ML estimates for known or invented materials (not calculations).

At the ML-DFT-HSE06 level, the (10-1) facet of TaSbS4 (C2/m, no. 12) (from the bulk band edges) shows a valence band maximum below the vacuum level of 5.69 eV. At the ML-DFT-HSE06 level, the (101) facet of Ba6Sr7CaO14 (C2/c, no. 15) (from the bulk band edges) shows a valence band maximum below the vacuum level of 4.14 eV. At the ML-DFT-r2SCAN level, the (001) facet of Zn2GeSiN4 (P21, no. 4) (from the bulk band edges) shows a valence band maximum below the vacuum level of 6.47 eV. At the ML-DFT-HSE06 level, the (110) facet of LiHTeO4 (Pc, no. 7) (from the bulk band edges) shows a valence band maximum below the vacuum level of 8.55 eV. At the ML-DFT-HSE06 level, the (001) facet of KGa(SeO3)2 (Pnma, no. 62) (from the bulk band edges) shows a valence band maximum below the vacuum level of 6.99 eV. According to ML-DFT-HSE06, the (101) surface of LiZn2InS4 (I-42m) (from the bulk band edges) has a valence band maximum below the vacuum level of 6.87 eV. According to ML-DFT-HSE06, the (001) facet of Sn2As2O7 (P-1, no. 2) (from the bulk band edges) has a valence band maximum below the vacuum level of 6.43 eV. According to ML-r²SCAN+U, the (001) facet of Nd2Co(CrO4)2(TeO3)2 (P-1, no. 2) (from the bulk band edges) (remark: 4f levels left out) has a valence band maximum below the vacuum level of 6.03 eV.